At the ML-r²SCAN level, intermetallic Np4VCu7Rh8 in R3, rhombohedral shows a ρ × λ (best axis) of 24.8 ×10⁻¹⁶ Ω m².
According to ML-r²SCAN, Ca2O3In5 in Ibam, orthorhombic has a ρ × λ (best axis) of 20.0 ×10⁻¹⁶ Ω m².
At the ML-r²SCAN level, intermetallic FeNiRhMg in I-4m2, tetragonal shows a ρ × λ (best axis) of 10.6 ×10⁻¹⁶ Ω m².
At the ML-r²SCAN level, Al10Zn3Ge7Au4 in I-4, tetragonal shows a ρ × λ (best axis) of 25.8 ×10⁻¹⁶ Ω m².
According to ML-r²SCAN, Sr2Ir2NP in P-6m2 has a ρ × λ (best axis) of 8.6 ×10⁻¹⁶ Ω m².
At the ML-r²SCAN level, Ti2CO in R-3m, rhombohedral shows a ρ × λ (best axis) of 7.8 ×10⁻¹⁶ Ω m².
At the ML-r²SCAN level, Tb2BiO2 (terbium bismuth oxide) in I4/mmm, tetragonal shows a ρ × λ (best axis) of 16.6 ×10⁻¹⁶ Ω m².
According to ML-r²SCAN, La2Pd3Ir2Si4 (lanthanum palladium iridium silicide) in Fmmm, orthorhombic has a ρ × λ (best axis) of 14.0 ×10⁻¹⁶ Ω m².
At the ML-r²SCAN level, intermetallic Nb5Pt in P4/mmm, tetragonal shows a ρ × λ (best axis) of 7.9 ×10⁻¹⁶ Ω m².
At the ML-r²SCAN level, Sc4AlSe3 in Cmmm shows a ρ × λ (best axis) of 19.3 ×10⁻¹⁶ Ω m².
According to ML-r²SCAN, CuAu5Bi4 in I4 has a ρ × λ (best axis) of 11.8 ×10⁻¹⁶ Ω m².
According to ML-r²SCAN, intermetallic Cd2CuAgBi2 in Pm, monoclinic has a ρ × λ (best axis) of 20.9 ×10⁻¹⁶ Ω m².
At the ML-r²SCAN level, intermetallic La3IrPd in C2/m, monoclinic shows a ρ × λ (best axis) of 22.3 ×10⁻¹⁶ Ω m².
According to ML-r²SCAN, HfTi2RhIr2Al3 in Amm2, orthorhombic has a ρ × λ (best axis) of 25.3 ×10⁻¹⁶ Ω m².
At the ML-r²SCAN level, LaZn2Cu3PdAu6 in I4/mmm, tetragonal shows a ρ × λ (best axis) of 13.6 ×10⁻¹⁶ Ω m².
At the ML-r²SCAN level, intermetallic Ca3Hf7In15Cu7 in P-1, triclinic shows a ρ × λ (best axis) of 19.8 ×10⁻¹⁶ Ω m².